NaNbO$_{3}$/BiScO$_{3}$ heterostructure, (001) orientation, at the in-plane lattice constant of SrTiO$_{3}$ by an ML model of a dielectric-dependent hybrid + SOC (remark: this method failed a lab check) -> conduction-band offset (BiScO$_{3}$ minus NaNbO$_{3}$) 1.05 eV
fcc As, single rhodium impurity atom by ML-DFT-r2SCAN -> E$_{sol}$ relative to the pure solute element -0.94 eV